# ML estimates for known or invented materials

Calculations on Cs3NaSn5PdS13 (C2) with ML-hybrid DFT (HSE06) yield a predicted band gap of 2.78 eV. Calculations on GeW2O6 (P2_1/c) with ML-DFT (r2SCAN) yield a predicted band gap of 0.00 eV. Calculations on V15InGa2Ru18 (Amm2) with ML-DFT (r2SCAN) yield a predicted band gap of 0.00 eV. Calculations on Na2PuCl6 (P-1) with ML-r2SCAN+rVV10 yield a mean electron mass of 20.5 m_e. With ML-hybrid DFT (HSE06), we obtain for Na2ZnPt2O6 (C2/m) a predicted band gap of 3.63 eV. Calculations on a (10-10) slab of Hf2GaN (P6_3/mmc) with ML-r2SCAN+rVV10 yield a work function of 3.73 eV. Calculations on Zn3BeTe4 (I-42m) with ML-HSEsol yield an electronic permittivity of 7.25. With ML-r2SCAN+rVV10, we obtain for a (01-18) slab of AgScS2 (R-3m) a surface energy of 0.58 J/m2. Calculations on melt-quenched amorphous Se22Si40Te38 with ML-r2SCAN+rVV10 (remark: a learned potential made the glass) yield a formation energy of -0.10 eV/atom. Calculations on La3RhZn5Ga3 (P3m1) with ML-DFT (r2SCAN) yield an energy of formation of -0.53 eV/atom. With ML-r2SCAN with HSE06 band edges, we obtain for a missing S atom in Ga4C2SeS (I-4) (remark: further charges may be stable) a transition level above valence band (+1/0) of 1.02 eV. With ML-r2SCAN+rVV10 with HSE06 band edges, we obtain for monolayer GaS on RuAl(110) (remark: this method failed a lab check) an electron barrier of 0.89 eV. Calculations on BeO(10−10) with an Au(001) overlayer with ML-r2SCAN+rVV10 (remark: this method failed a lab check) yield a work of separation of 0.61 J/m². With ML-RPBE, we obtain for a (110) slab of Cu4BTe6Rh3 (I4/mmm) an adsorption energy of CH3 by RPBE of 0.84 eV. Calculations on melt-quenched amorphous Ge0.29Nb0.27Hf0.23Ti0.21O2.135 with ML-r2SCAN with HSE06's shift (remark: a learned potential made the glass; this method failed a lab check) yield a predicted Tauc gap of 4.37 eV. Calculations on melt-quenched amorphous Y0.7Nb0.3O1.8 with ML-r2SCAN with HSE06's shift (remark: a learned potential made the glass; this method failed a lab check) yield a predicted Tauc gap of 4.57 eV. With ML-DFT (r2SCAN), we obtain for Zn8MoTe7O32 (P2_1) (temperature: 300) a mean lattice thermal conductivity with one isotope of each element at 300 K by the Boltzmann equation in r2SCAN of 3.6 W/(m K). Calculations on an AgCl(110)/SrF2(111) junction, lattice match 2 with ML-r2SCAN+rVV10 with HSE06 band edges yield a valence offset (film less substrate) of 3.39 eV. With ML-r2SCAN+rVV10 with HSE06 band edges, we obtain for a Sc2O2S(0001)/SrBiO3(011) junction a valence offset (film less substrate) of -0.45 eV. Calculations on Mg24Zn4V3MoO32 (P4/mmm) with ML-r2SCAN+U yield a shear modulus of 117 GPa. With ML-r2SCAN+rVV10 with HSE06 band edges, we obtain for an Au(100) contact to ZnAs2(100) (remark: this method failed a lab check) an electron barrier of 0.58 eV. Calculations on Pt(111) on BeO(10−10) (wurtzite structure) with ML-r2SCAN+rVV10 with HSE06 band edges yield an electron barrier of 6.16 eV. Calculations on Co on the Sc site in PrScO3 (P2_1/m) with ML-hybrid DFT (HSE06) (remark: further charges may be stable; 4f levels left out) yield a transition level above valence band (+1/0) of 0.77 eV. Calculations on a (100) slab of ZrTe4 (P-4m2) with ML-r2SCAN+rVV10 yield a work function of 4.91 eV. Calculations on amorphous As69Sr31 oxide with ML-DFT (r2SCAN) (remark: a learned potential made the glass) yield a formation energy of -2.24 eV/atom. Calculations on CaSc3Cu2 (P6/mmm) with ML-DFT (r2SCAN) yield a plasma frequency of 2.65 eV. With ML-DFT (r2SCAN), we obtain for Cu2H37C20N5O16 (P1) an electronic permittivity of 2.64. With ML-DFT (r2SCAN), we obtain for Ag2PuF6 (Immm) a hole mass of 7.1 m_e. Calculations on a (10-14) slab of Y2GeS (R-3m) with ML-DFT (r2SCAN) yield a work function of 3.79 eV. Calculations on Si2WS (P2_1/m) with ML-r2SCAN+rVV10 yield a shear modulus of 95 GPa. Calculations on RuAl(110) on CaCO3(10−14) (calcite structure) with ML-r2SCAN+rVV10 (remark: this method failed a lab check) yield a work of separation of 0.69 J/m². Calculations on a (100) slab of B2CuMgO6 (P2_1/c) (from the bulk band edges) with ML-r2SCAN+U yield an ionization energy of 7.71 eV.